- monoclinic Sc4Zn2CrGeO12 [P21/c]: ML-r2SCAN+U formation energy -2.9 eV/atom
- Zr5Sb3 [Pnma]: ML-r2SCAN formation energy -0.8 eV/atom